Surrogate-model predictions

Fm-3m Ir(100) on R-3m NaYS2(10-14) was studied in surrogate r2SCAN+rVV10 (remark: this method failed a lab check: work of separation), where its work of separation per unit area equals 1.72 J/m^2. Within surrogate r2SCAN+rVV10, Cu(111) on Mo-ended SrMoO3(001) (cubic perovskite structure) (remark: this method has passed no lab check, and failed one on pairs that react) is found to have an interface separation energy of 1.66 J/m^2.